Q: What does ML-r2SCAN with HSE06's shift give for non-crystalline silicon strontium oxynitride (Sr/(Si+Sr) = 0.12, N/(N+O) = 0.12) (remark: a learned potential made the glass; this method failed a lab check)?
A: The estimated Tauc bandgap E_g is 6.02 eV.

Q: What does ML-r²SCAN give for the (311̄) surface plane of monoclinic Zr₂Pt in #12?
A: The E_vac − E_F is 3.89 eV.

Task: estimate the ML-r²SCAN result for Pd alloyed with Pb (T = 550 K).
Answer: Gibbs free energy of grain boundary segregation -0.35 eV

Q: What does ML-r2SCAN+rVV10 give for Li₃N (112̄0)/MnF₂ (100) (remark: this method failed a lab check)?
A: The work of separation (WoS) is 1.61 J/m2.

Q: What does ML-r²SCAN give for orthorhombic CoNi₄Al in #65?
A: The plasma frequency is 4.99 eV.

Q: What does ML-r2SCAN+rVV10 give for Ti₂AlC (0001)/Zr₂Ni (110) (remark: this method failed a lab check)?
A: The work of separation (WoS) is 3.75 J/m2.

Q: What does ML-HSE06 with spin-orbit coupling where it matters, averaged at 300 K, over all directions give for trigonal CdIn₂GeP₄ in #150?
A: The avg. m_h* at the HSE06 level is 0.52 m0.

Task: estimate the ML-r2SCAN+U result for SrDyCuO2(BO3) in P4bm.
Answer: compression modulus 134 GPa

Q: What does ML-r²SCAN give for AlSiSn2Ir4 in P63/m?
A: The plasma frequency is 3.91 eV.

Task: estimate the ML-r²SCAN result for a dilute Sr solute in Lu in P63/mmc.
Answer: heat of solution ΔH_sol from the pure element 1.07 eV

Task: estimate the ML-r²SCAN result for V_N[0] in trigonal KSr₂(CN₂)₂ in #156 (N-rich).
Answer: formation enthalpy 2.00 eV

Q: What does ML-HSE give for tetragonal Sr₄Ca₈O₉ in #129?
A: The estimated energy gap is 0.00 eV.